Machine-learning estimates, not calculations

At the surrogate HSE06 level, an empty Hf lattice site and the Mo-on-Hf substitution side by side in baddeleyite-type HfO2 shows a binding energy for all-neutral constituents of 2.95 eV.
According to surrogate HSE06, a complex of S at a site normally held by O and substitutional Zn on the Al site at nearest-neighbour separation in α-Al2O3 has a binding energy (positive if they attract) (S_O(+2) + Zn_Al(-1) → S_O–Zn_Al(+1)) of 1.58 eV.
According to ML-HSE06, Co at an interstitial site directly beside the Be_Si substitutional defect in 3C-SiC [F-43m] has a binding energy when E_F lies at the valence band's top of 2.06 eV.
According to surrogate HSE06, a Co atom at an interstitial site paired with a Mn interstitial in silicon has a binding energy of the complex formed via Co_i(+1) + Mn_i(0) → Co_i–Mn_i(+1) of 0.47 eV.
According to estimated HSE06, substitutional W on the In site with a single Cu interstitial as its nearest neighbour in bixbyite In2O3 [Ia-3] has a binding energy for all-neutral constituents of -0.13 eV.
At the ML-predicted HSE06 level, the nearest-neighbour pair of a single O vacancy and the Na_Si substitutional defect in α-quartz SiO2 [P3221] shows a binding energy (positive if they attract) (Fermi level at the conduction band's bottom) of 1.17 eV.
According to ML-HSE06, As on N's site next to Mn on Al's site in wurtzite AlN has a fixed-charge binding energy (q = +1) of 1.36 eV.
At the estimated HSE06 level, the Te_As-Cu_i complex in zinc-blende GaAs shows a fixed-charge binding energy (q = +2) of -0.26 eV.